Machine-learning estimates, not calculations

ML-predicted r2SCAN+rVV10 predicts that Pm-3m BaMoO3(100) on an I4/mmm Sr3Ti2O7(001) substrate (remark: this method failed a lab check: work of separation) has a work of separation per unit area of 2.9 J/m^2.
ML-predicted r2SCAN+rVV10 predicts that F-43m boron arsenide (111)B on a P-3m1 hafnium diselenide (0001) substrate has a work of separation per unit area of 0.8 J/m^2.
ML-predicted r2SCAN+rVV10 predicts that I4/mmm molybdenum disilicide (110) on a P4_2/mnm tantalum dioxide (101) substrate has a work of separation per unit area of 2.2 J/m^2.
ML-predicted r2SCAN+rVV10 predicts that P4/mbm Hf3Si2(110) on a F-43m zinc telluride (110) substrate (remark: this method failed a lab check: work of separation) has a work of separation per unit area of 2.1 J/m^2.
ML-predicted r2SCAN+rVV10 gives Fm-3m neodymium monoselenide (100) on a Pnma titanium monoboride (001) substrate a work of separation per unit area of 2.2 J/m^2.
ML-predicted r2SCAN+rVV10 gives Pnma Ir3Si4(100) on a Pbam Bi2Al4O9(010) substrate (remark: this method failed a lab check: work of separation) a work of separation per unit area of 1.1 J/m^2.
ML-predicted r2SCAN+rVV10 predicts that Pm-3m HfRu(100) on Fm-3m VN(100) has a work of separation per unit area of 3.7 J/m^2.
ML-predicted r2SCAN+rVV10 gives R-3m RbTmS2(0001) on a Pnma Ca3SiO(110) substrate a work of separation per unit area of 0.4 J/m^2.